Output of a DFT surrogate for materials that may not exist.

Formula	Symmetry	Functional	Remark	Result
rhombohedral RbGaO2	R-3m, No. 166	ML-r2SCANh	-	static εr 13.0
non-crystalline MgO-SiO2-Al2O3 (29.5 mol% SiO2 and 5.3 mol% Al2O3, balance MgO)	-	ML-HSE06 hybrid DFT	a learned potential made the glass	estimated band gap including tail states 5.06 eV
interface between LaIr5 and CdZnTe2(001)	-	ML-r2SCAN with HSE06 band edges	this method failed a lab check	n-type Schottky barrier height 0.42 eV
triclinic NbTl12Cr4P7O32	P-1, No. 2	ML-r2SCAN+U	-	CBM effective mass 3.9 m₀
single-layer PdS2 on a Ti(0001) electrode	-	ML-r2SCAN+rVV10 with HSE06 band edges	this method failed a lab check	n-type Schottky barrier height 1.38 eV
ScAl3 on c-BN(110)	-	ML-r2SCAN with HSE06 band edges	this method failed a lab check	n-type Schottky barrier height 2.67 eV
CuGaS2(110) (I-42d)/TiO(20-1) (C2/m)	-	ML-r2SCAN+rVV10	this method failed a lab check	work of separation (WoS) 1.77 J/m2
monoclinic ordered K0.5Li0.5ClO3	P21, No. 4	ML-GW (G₀W₀@r2SCAN)	-	estimated bandgap energy 9.59 eV
monoclinic K2Ga4O7	P21/c, No. 14	ML-r2SCAN+rVV10	-	estimated bandgap energy 3.45 eV
cubic SrLaAl4	F-43m, No. 216	ML-r2SCAN meta-GGA	-	estimated bandgap energy 0.00 eV
In0.375Ga0.625As0.5625Sb0.4375/GaP0.125Sb0.875 on GaSb(001)	-	ML-HSE06 + spin-orbit coupling	this method failed a lab check	Ev(In0.375Ga0.625As0.5625Sb0.4375) - Ev(GaP0.125Sb0.875) -0.16 eV
tetragonal ordered Na0.4Li1.6O	P4/nmm, No. 129	ML-r2SCAN+U	without LO-TO splitting	highest-frequency Γ mode without LO–TO splitting 731 1/cm